# Neural-network predictions for possibly hypothetical materials (not calculations)

an ML model of a dielectric-dependent hybrid + SOC gives K0.5Na0.5TaO3/CaHfO3 on LaGa0.5Sc0.5O3(001) (remark: this method failed a lab check) a conduction band offset of the second layer with respect to the first layer of 2.60 eV.